## junction between Hg0.1875Zn0.3125Cd0.5S and InGaP (In content 25%), (001) orientation, at the in-plane lattice constant of AlAs0.75Sb0.25
ML-HSE06 + spin-orbit coupling results
remark: this method failed a lab check
hole barrier from the first layer into the second: -0.9 eV

## tetragonal H15C10N5Cl2O8 (I4mm, #107)
ML-HSE06 results
estimated band gap: 4.3 eV

## Cu2MoO4 (P-1), O vacancy
ML-DD-RSH-CAM results
remark: further charges may be stable
transition level above valence band (+1/0): 1.8 eV

## a-In0.4P0.39Ga0.21O1.89
ML-r2SCAN+rVV10 results
remark: a learned potential made the glass
Young's modulus: 77 GPa

## tetragonal GaSn2 (I4/mcm, #140), (1 0 1) face
ML-r2SCAN results
adsorption energy of H by r2SCAN: 0.4 eV

## orthorhombic La2BeSn2O8 (Cmm2, #35)
ML-r2SCAN results
mean electron effective mass: 0.5 electron masses

## YGa2/ZnSe(001)
ML-r2SCAN with HSE06 band edges results
remark: this method failed a lab check
electron barrier: 0.7 eV

## amorphous N50Zr50 at 2.413 g/cm³
ML-r2SCAN+rVV10 results
remark: a learned potential made the glass
formation energy: -1.7 eV/atom

## Nb4N5/AlN(000-1)
ML-r2SCAN results
interface energy: 1.3 J/m²

## P-3m1 Sc2C(01-11) on R3m GeSe(11-20)
ML-r2SCAN+rVV10 results
remark: this method failed a lab check
work of separation: 2.1 J/m²

## single-layer ZrSe3/Ag(100) interface
ML-r2SCAN+rVV10 results
unrelaxed work of separation: 1.2 J/m²

## In0.4375Ga0.5625As0.5625P0.4375/GaAs on InAs(110)
ML-HSE06 + spin-orbit coupling results
remark: this method failed a lab check
hole barrier from the first layer into the second: -0.2 eV

## monolayer PdSe2 on Al(110)
ML-r2SCAN+rVV10 results
unrelaxed work of separation: 2.0 J/m²

## P63/mmc V2GaC(0001) on Pm-3m SrTiO3(100)
ML-r2SCAN+rVV10 results
remark: this method failed a lab check
work of separation: 2.9 J/m²

## rhombohedral LiScTi2O6 (R3, #146)
ML-r2SCAN results
bulk modulus: 157 GPa

## monoclinic HfSe3(001) deposited on orthorhombic K2S3(010)
ML-r2SCAN+rVV10 with HSE06 band edges results
valence offset (film less substrate): -0.1 eV

## triclinic BaCeGd11Pd3O24 (P1, #1)
ML-HSE06 results
formation energy: -2.9 eV per atom

## MgZn2GaN3 (C2/m)
ML-r2SCAN results
formation energy: -0.4 eV per atom

## PbAuO2 (P-1)
ML-r2SCAN results
hole mass: 0.8 m_e

## orthorhombic Dy6Co2Al (Immm, #71), neutral v_Al, Al-rich limit
ML-r2SCAN results
formation energy: 2.0 eV

## IrRuP8F24 (R3m), (11-26) surface
ML-r2SCAN+rVV10 results
surface energy: 0.1 J/m²

## triclinic Ca2VCrO6 (P-1, #2), paired Cr-on-V and V-on-Cr antisites, charge: 0
ML-r2SCAN+U results
energy to exchange two nearby atoms: 0.2 eV

## KTaO3/La0.5Bi0.5LuO3 on BiGa0.75In0.25O3(001)
an ML model of a dielectric-dependent hybrid + spin-orbit coupling results
remark: this method failed a lab check
hole barrier from the first layer into the second: -1.3 eV

## trigonal Zr5Te6(10-11) on an antiferroelectric PbZrO3(001) substrate
ML-r2SCAN+rVV10 with HSE06 band edges results
remark: this method failed a lab check
electron barrier: 0.5 eV